Estimates for ideal, clean interfaces

formula	method	remark	result
Pd<sub>4</sub>Se(110) (P-42<sub>1</sub>c) with a Ta(110) (Im-3m) overlayer	ML-r2SCAN+rVV10	-	ideal work of separation (W<sub>sep</sub>) 5.02 J/m²
Li<sub>2</sub>CeP<sub>2</sub>(0001) (P-3m1) with a Ti<sub>3</sub>Se<sub>4</sub>(10-10) (P6<sub>3</sub>/m) overlayer	ML-r2SCAN+rVV10	this method failed a lab check: work of separation	ideal work of separation (W<sub>sep</sub>) 1 J/m²
NbO(100) (Pm-3m) with a TbTe(100) (Fm-3m) overlayer	ML-r2SCAN+rVV10	-	ideal work of separation (W<sub>sep</sub>) 2.19 J/m²
AlAs(111)A (F-43m) with a WS<sub>2</sub>(0001) (P6<sub>3</sub>/mmc) overlayer	ML-r2SCAN+rVV10	-	ideal work of separation (W<sub>sep</sub>) 0.35 J/m²
CaO<sub>2</sub>(001) (I4/mmm) with a Hf(0001) (P6<sub>3</sub>/mmc) overlayer	ML-r2SCAN+rVV10	this method failed a lab check: work of separation	ideal work of separation (W<sub>sep</sub>) 9.77 J/m²
Mg(0001) on YVO4(110) (zircon structure)	ML-r2SCAN+rVV10	this method failed a lab check: a work of adhesion's change between two substrates	separation work 0.83 J/m²
I4/mmm TaNi2(001) on Pm-3m BaSnO3(100)	ML-r2SCAN+rVV10	this method failed a lab check: work of separation	ideal work of separation (W<sub>sep</sub>) 2.17 J/m²
ZrS<sub>3</sub>(001) (P2<sub>1</sub>/m) with a C(0001) (P6<sub>3</sub>/mmc) overlayer	ML-r2SCAN+rVV10	this method failed a lab check: work of separation	ideal work of separation (W<sub>sep</sub>) 0.27 J/m²
TmOI(001) (P4/nmm) with a Cu<sub>3</sub>Au(110) (Pm-3m) overlayer	ML-r2SCAN+rVV10	this method failed a lab check: work of separation	ideal work of separation (W<sub>sep</sub>) 0.67 J/m²
SmSF(001) (P4/nmm) with a Ru<sub>5</sub>Si<sub>3</sub>(110) (Pbam) overlayer	ML-r2SCAN+rVV10	this method failed a lab check: work of separation	ideal work of separation (W<sub>sep</sub>) 1.97 J/m²
interface between Sr(001) and Sr-ended cubic perovskite-type SrMoO<sub>3</sub>(001)	ML-r2SCAN+rVV10	this method has passed no lab check, and failed one on pairs that react	separation work 0.68 J/m²
NbFeSb(110) (F-43m) with a UO<sub>3</sub>(100) (Pm-3m) overlayer	ML-r2SCAN+rVV10	-	ideal work of separation (W<sub>sep</sub>) 1.91 J/m²
RuAl<sub>2</sub>(001) (Fddd) with a Ca<sub>2</sub>Ge(001) (Pnma) overlayer	ML-r2SCAN+rVV10	-	ideal work of separation (W<sub>sep</sub>) 1.82 J/m²
CaH<sub>2</sub>(001) (Pnma) with a K(110) (Im-3m) overlayer	ML-r2SCAN+rVV10	this method failed a lab check: work of separation	ideal work of separation (W<sub>sep</sub>) 0.39 J/m²
InP(110) (F-43m) with a RhSi(110) (P2<sub>1</sub>3) overlayer	ML-r2SCAN+rVV10	this method failed a lab check: work of separation	ideal work of separation (W<sub>sep</sub>) 1.43 J/m²
ScPtSb(110) (F-43m) with a ZrO<sub>2</sub>(110) (Fm-3m) overlayer	ML-r2SCAN+rVV10	-	ideal work of separation (W<sub>sep</sub>) 1.66 J/m²
Y<sub>3</sub>Ge<sub>4</sub>(001) (Cmcm) with a CoSn<sub>2</sub>(100) (I4/mcm) overlayer	ML-r2SCAN+rVV10	-	ideal work of separation (W<sub>sep</sub>) 1.56 J/m²
Ga<sub>2</sub>Te<sub>5</sub>(100) (I4/m) with a Ba<sub>2</sub>HfS<sub>4</sub>(110) (I4/mmm) overlayer	ML-r2SCAN+rVV10	-	ideal work of separation (W<sub>sep</sub>) 0.34 J/m²
interface between Ba(110) and orthorhombic perovskite-type YAlO<sub>3</sub>(001)	ML-r2SCAN+rVV10	this method failed a lab check: a work of adhesion's change between two substrates	separation work 0.9 J/m²
Dy(0001) (P6<sub>3</sub>/mmc) with a LaRu<sub>2</sub>(111) (Fd-3m) overlayer	ML-r2SCAN+rVV10	-	ideal work of separation (W<sub>sep</sub>) 2.66 J/m²
Ca<sub>4</sub>As<sub>2</sub>O(001) (I4/mmm) with a NbB<sub>2</sub>(10-11) (P6/mmm) overlayer	ML-r2SCAN+rVV10	this method failed a lab check: work of separation	ideal work of separation (W<sub>sep</sub>) 1.07 J/m²
CaZn<sub>2</sub>As<sub>2</sub>(0001) (P-3m1) with a TaN(10-11) (P-6m2) overlayer	ML-r2SCAN+rVV10	this method failed a lab check: work of separation	ideal work of separation (W<sub>sep</sub>) 2.35 J/m²
MoO<sub>2</sub>(101) (P4<sub>2</sub>/mnm) with an YH<sub>2</sub>(111) (Fm-3m) overlayer	ML-r2SCAN+rVV10	-	ideal work of separation (W<sub>sep</sub>) 2.39 J/m²
NdB<sub>6</sub>(111) (Pm-3m) with a Fe(110) (Im-3m) overlayer	ML-r2SCAN+rVV10	-	ideal work of separation (W<sub>sep</sub>) 3 J/m²